ML estimates.

In3Zn2Y9La4O4 (space group Pc, monoclinic) was studied in ML-r²SCAN, where its interband ε2 (3 eV) equals 8.
ordered Zr0.2Ti0.8Ga (space group P4/mmm, tetragonal) was studied in ML-r²SCAN, where its interband ε2 (3 eV) equals 15.
Within ML-r²SCAN, Y4PdAl (space group F-43m) is found to have an interband ε2 (3 eV) of 10.
Within ML-r2SCAN+rVV10, NbTi9TeS3 (space group P4mm, tetragonal) is found to have an interband ε2 (3 eV) of 14.
Within ML-r²SCAN, Al11IrBa (space group C2/m, monoclinic) is found to have an interband ε2 (3 eV) of 16.
Within ML-r²SCAN, ReWTi (space group P4mm, tetragonal) is found to have an interband ε2 (3 eV) of 22.
Within ML-r²SCAN, Mg13Ga3 (space group Amm2) is found to have an interband ε2 (3 eV) of 5.0.
ZnCuPd2 (space group Fm-3m, cubic) was studied in ML-r²SCAN, where its interband ε2 (3 eV) equals 10.
Within ML-r²SCAN, BaGaGe3 (space group Cmce) is found to have an interband ε2 (3 eV) of 20.
CrBa2O4 (space group I4/mmm, tetragonal) was studied in ML-r²SCAN, where its interband ε2 (3 eV) equals 2.0.
Y2Cu12Si7 (space group P-3) was studied in ML-r²SCAN, where its interband ε2 (3 eV) equals 14.
Within ML-r²SCAN, CeHf8Mg3Ta6Rh2 (space group Pmm2) is found to have an interband ε2 (3 eV) of 14.
Within ML-r²SCAN, Co4AlTaY2 (space group R-3m, rhombohedral) is found to have an interband ε2 (3 eV) of 17.
Within ML-r²SCAN, ordered NbAl0.5In0.5V (space group Imm2, orthorhombic) is found to have an interband ε2 (3 eV) of 19.
LaCu4Pt2 (space group P4/mmm) was studied in ML-r²SCAN, where its interband ε2 (3 eV) equals 13.
CrW4Pd (space group P4/mmm, tetragonal) was studied in ML-r²SCAN, where its interband ε2 (3 eV) equals 22.